Values estimated by a neural network for possibly hypothetical materials (not first-principles results)

Sr2VPt7Zn3 [I-4m2]
functional: ML-hybrid DFT (HSE06)
predicted band gap: 0.0 eV

trigonal Cu6Mg4O18U [P-3m1]
functional: ML-hybrid DFT (HSE06)
predicted band gap: 0.0 eV

Ag2CdSbS4 [I-4]
functional: ML-hybrid DFT (HSE06)
predicted band gap: 0.0 eV

RbAg3Se2 [C2/m]
functional: ML-hybrid DFT (HSE06)
predicted band gap: 0.8 eV

monoclinic H2LaN2O2Rb2Y [C2/m]
functional: ML-PBE0
predicted band gap: 4.0 eV

tetragonal Cl6Fr2HgPd [I4/mmm]
functional: ML-hybrid DFT (HSE06)
predicted band gap: 2.1 eV

monoclinic C6H2BrF3 [Pc]
functional: ML-hybrid DFT (HSE06)
predicted band gap: 4.5 eV

Te13H14N2Pd3 [P-1]
functional: ML-hybrid DFT (HSE06)
predicted band gap: 0.8 eV

monoclinic Al9Ca3GeMn3S20 [C2/m]
functional: ML-hybrid DFT (HSE06)
predicted band gap: 2.6 eV

monoclinic BiCrO6Pr [Cc]
functional: ML-hybrid DFT (HSE06)
remark: 4f levels left out
predicted band gap: 2.5 eV

CaMg5As4 [P-3m1]
functional: ML-DD-RSH-CAM with spin-orbit coupling
predicted band gap: 1.7 eV

rhombohedral Bi12In2IrO24Sc [R-3]
functional: ML-hybrid DFT (HSE06)
predicted band gap: 2.4 eV